## monoclinic Sr$_2$GaGeN [P2$_1$/m, #11], point defect Fe$_{\mathrm{N}}$, in the growth that favours it most
ML-r2SCAN with HSE06 band edges results
remark: further charges may be stable
charge-state -1 formation energy (E$_F$ at the VB maximum): 2.75 eV

## monoclinic dibarium trisilicate [P2$_1$/c, #14], point defect Gd$_{\mathrm{Ba}}$, in the growth that favours it most
ML-r2SCAN with HSE06 band edges results
remark: further charges may be stable
charge-state -1 formation energy (E$_F$ at the VB maximum): 8.26 eV

## tetragonal ordered InAs$_{0.5}$P$_{0.5}$ [I-42d, #122], point defect H$_{\mathrm{i}}$, in the growth that favours it most
ML-r2SCAN with HSE06 band edges results
remark: further charges may be stable
charge-state -1 formation energy (E$_F$ at the VB maximum): 3.11 eV

## InAlSb2 [R3m], C on Sb's site, in the growth that favours it most
ML-r2SCAN+rVV10 with HSE06 band edges results
remark: further charges may be stable
charge-state -1 formation energy (E$_F$ at the VB maximum): 2.51 eV

## ZrO2 [Pca21], Cl on O's site, in the growth that favours it most
ML-r2SCAN with HSE06 band edges results
remark: further charges may be stable
charge-state -1 formation energy (E$_F$ at the VB maximum): 8.26 eV

## Sr2MgCd8Ga3P19 [C2/m], Ga on Mg's site, in the growth that favours it most
ML-r2SCAN with HSE06 band edges results
remark: further charges may be stable
charge-state -1 formation energy (E$_F$ at the VB maximum): 2.30 eV

## hexagonal CaIn$_2$P$_2$ [P6$_3$/mmc, #194], point defect S$_{\mathrm{P}}$, in the growth that favours it most
ML-r2SCAN with HSE06 band edges results
remark: further charges may be stable
charge-state -1 formation energy (E$_F$ at the VB maximum): 2.82 eV

## WMoTe2Se2 [P-6m2], Nb on W's site, in the growth that favours it most
ML-r2SCAN+rVV10 with HSE06 band edges results
remark: further charges may be stable
charge-state -1 formation energy (E$_F$ at the VB maximum): 0.31 eV